1. amorphous Ge66As14S20: ML-r²SCAN+rVV10 (remark: a learned potential made the glass) Young's modulus 61 GPa
2. Ge3Ca3O (Fd-3m), (100) surface: ML-r²SCAN+rVV10 surface energy 0.89 J/m²
3. β-In0.25Ga1.75O3/β-Al0.75Ga1.25O3 interface, strained to β-Al0.5Ga1.5O3 (010): an ML model of a dielectric-dependent hybrid + spin-orbit coupling (remark: this method failed a lab check) hole barrier from the first layer into the second -0.03 eV
4. In0.875Ga0.125As/In0.5Al0.5As0.625Sb0.375 interface, strained to GaSb (110): ML-HSE06 + spin-orbit coupling (remark: this method failed a lab check) electron barrier from the first layer into the second 0.78 eV
5. rhombohedral La12As2AuSe3S6 (R3): ML-r²SCAN+rVV10 plasma frequency 2.21 eV
6. bcc K(110) deposited on monoclinic HfSe3(001): ML-r²SCAN+rVV10 (remark: this method failed a lab check) work of separation 1.15 J/m²
7. Be16SiPb7O28 (P63mc), (10-10) surface: ML-r²SCAN+rVV10 ionization potential 5.49 eV
8. a-B2Sr2O5 on GaN: ML-r²SCAN with hybrid band edges (remark: a learned potential made the glass; this method failed a lab check) electron barrier 2.32 eV
9. TiN(110)–1L-SnS interface: ML-r²SCAN+rVV10 unrelaxed work of separation 3.32 J/m²
10. trigonal AgCuCaF6 (P-31c): ML-r²SCAN hole mass 3.5 m_e
11. orthorhombic Ti3GeO8 (C222), point defect Cl_O: ML-HSE06 (remark: further charges may be stable) transition level above valence band (+1/0) 3.79 eV
12. amorphous 22.7Al2O3–40.5BaO–20.9SiO2–16CaO (mol%): ML-r²SCAN with HSE06's shift (remark: a learned potential made the glass; this method failed a lab check) estimated Tauc gap 5.41 eV
13. Sb8Se9S3 (P-1), (001) surface, from the bulk band edges: ML-HSE06 ionization potential 5.59 eV
14. amorphous 48GeO2–30HfO2–22TiO2 (mol%): ML-r²SCAN (remark: a learned potential made the glass) static dielectric constant 12.5
15. SrHfO3/Sr0.5Pb0.5ZrO3 interface, strained to La0.5Y0.5ScO3 (001): an ML model of a dielectric-dependent hybrid + spin-orbit coupling (remark: this method failed a lab check) electron barrier from the first layer into the second -0.88 eV
16. triclinic C8H10ClN3O (P-1): ML-r²SCAN+rVV10 estimated band gap 3.22 eV
17. triclinic BaAl2SiS6 (P1): ML-r²SCAN hole mass 2.44 m_e
18. tetragonal ScHf4In5 (P4/mmm): ML-r²SCAN resistivity at 300 K 19.4 μΩ cm
19. SrZrO3/Ba0.5Sr0.5Sn0.75Ge0.25O3 interface, strained to CaSnO3 (001): an ML model of a dielectric-dependent hybrid + spin-orbit coupling (remark: this method failed a lab check) electron barrier from the first layer into the second -2.46 eV
20. In0.5Ga0.5As/In0.375Ga0.625As on InP(001): ML-HSE06 + spin-orbit coupling (remark: this method failed a lab check) electron barrier from the first layer into the second -0.01 eV
21. tetragonal Na4US5 (I4/m), (1 0 0) slab: ML-r²SCAN+U+rVV10 ionization potential 5.26 eV
22. tetragonal SrRuZn2Ga (P4/mmm), neutral point defect v_Ga, Ga-rich chemical potentials: ML-r²SCAN formation energy 2.33 eV
23. amorphous 39.7SnO2–19.2In2O3–17.8P2O5–23.3MgO (mol%): ML-r²SCAN+rVV10 (remark: a learned potential made the glass) formation energy -2.18 eV/atom
24. tetragonal Fe8SiS4 (I4/m): ML-r²SCAN estimated band gap 0.00 eV
25. monoclinic SiAs2Se7 (P21/c): ML-r²SCAN+rVV10 (remark: without LO-TO splitting) highest zone-center phonon frequency 415 cm⁻¹
26. monoclinic Tm2O2Te (P21/m): ML-HSE06 formation energy -3.20 eV per atom
27. monoclinic Zn3CdGe8 (Cm): ML-r²SCAN mean linear thermal expansion at 300 K 9.5 ppm/K
28. amorphous 38La2O3–35Al2O3–14Lu2O3–13Y2O3 (mol%): ML-r²SCAN+rVV10 (remark: a learned potential made the glass) formation energy -3.59 eV/atom
29. In0.9375Ga0.0625As0.9375Sb0.0625/In0.25Al0.75P interface, strained to In0.625Al0.375As (001): ML-HSE06 + spin-orbit coupling (remark: this method failed a lab check) electron barrier from the first layer into the second 0.66 eV
30. orthorhombic Bi2GeO (Cmcm), (1 1 2) slab: ML-r²SCAN work function 3.93 eV
31. rhombohedral LiCoO2(10-14) deposited on orthorhombic BeSiN2(010): ML-r²SCAN+rVV10 (remark: this method failed a lab check) work of separation 2.20 J/m²
32. amorphous Zr59Si22B9C10 (1.643 g/cc): ML-r²SCAN+rVV10 (remark: a learned potential made the glass) Young's modulus 102 GPa